Estimates from a network trained on simulations for materials that may not exist (not simulated directly):

Calculations on LaZn5/N-terminated diamond (001) with ML-r²SCAN with HSE06 band edges (remark: this method failed a lab check) yield an n-SBH of 3.37 eV.
With ML-r2SCAN meta-GGA, we obtain for the Re2InSb(11-20) surface (P-6m2) a workfunction of 4.41 eV.
With ML-r²SCAN with HSE06 band edges, we obtain for substitutional Ca on the F site (Ca_F) in MgAu2F8 (P2_1/c) (at the defect's most favorable μ limit) (remark: further charges may be stable) a formation energy for EF in the middle of the band gap of 3.33 eV.
Calculations on W67Fe16Lu17 amorphous alloy with ML-r2SCAN meta-GGA (remark: a learned potential made the glass) yield a mass density ρm of 15.50 g/cm3.
Calculations on V_Mg migration in MgSe (magnesium selenide) (F-43m) (ion charge: 2, path: the easiest) with ML-r²SCAN+rVV10 on a learned potential's paths yield a migration barrier of 0.76 eV.
With ML-r²SCAN+rVV10, we obtain for I4/mmm Ba2HfS4(001) on P-62m SrP(10-10) (remark: this method failed a lab check) an interface separation energy of 0.80 J m⁻².
Calculations on an I interstitial (I_i) in NaAgI2 (P4/mmm) with ML-r²SCAN+rVV10 with HSE06 band edges (remark: further charges may be stable) yield an ε(0/1-) − Ev of 0.89 eV.
With ML-r2SCAN meta-GGA, we obtain for amorphous Te36Si33Ta26Ir5 oxide (remark: a learned potential made the glass) a DC dielectric constant of 12.4.